The following values are all machine-learning estimates of the named functional's results, rather than calculations or measurements. Some random noise has been added.

Based on ML-predicted HSE06, the neutral binding energy (referenced to the two isolated neutral defects, positive if pairing is favoured) for a pair of adjacent defects in bulk hexagonal BN comprising a single Ta atom replacing B and Cu occupying one B site is estimated at 5.13 eV.
For the first-neighbour pair formed by O occupying one F site and Cl at an interstitial site in CaF2 (Fm-3m), the defect-pair binding energy (all species neutral, positive for attraction) expected from ML-predicted HSE06 is 2.2 eV.
For the S_O substitutional defect paired with the Cl_O substitutional defect at nearest-neighbour distance in HfSiO4 (I41/amd), the ML-predicted HSE06 binding energy (energy released when two neutral defects form a neutral pair) is 0.15 eV.
Next is substitutional Cl on the O site in the first coordination shell of Te on the O sublattice in quartz-type GeO2 (remark: all defects neutral), where ML-predicted HSE06 puts the pairwise binding energy at -0.20 eV.
The short answer is that the ML-predicted HSE06 pair binding energy for an extra Fe atom between lattice sites and a single vanadium interstitial side by side in orthorhombic Si2N2O (remark: all defects neutral) is 2.4 eV.
Evaluating the pair binding energy (energy of the isolated neutral defects minus that of the neutral pair) for an interstitial O atom trapped at the O vacancy in wurtzite ZnO with ML-predicted HSE06 gives 5.2 eV.
Estimated neutral-pair binding energy (positive when the pair is more stable than its separate neutral parts) for a single Te atom replacing As next to a single Cl atom replacing As in zinc-blende AlAs (ML-predicted HSE06): 0.1 eV.
Evaluating the binding energy (energy released when two neutral defects form a neutral pair) for an extra Li atom between lattice sites immediately neighbouring the Ni_i defect in zinc-blende GaAs with ML-predicted HSE06 gives about 0.8 eV.
[ML-predicted HSE06] The neutral-pair binding energy for a defect pair in anatase TiO2 with P occupying one Ti site next to interstitial Ti is 0.44 eV.
ML-predicted HSE06 | Te on the S sublattice and an interstitial Al atom in adjacent positions in the bulk 2H-MoS2 lattice | neutral complex binding energy | -0.1 eV
Result for the 1NN complex of one Br atom in place of a host C atom with the B-on-Si substitution in 4H-SiC, ML-predicted HSE06 level, binding energy (drop in energy from two distant neutral defects to one neutral pair): about 4.89 eV.
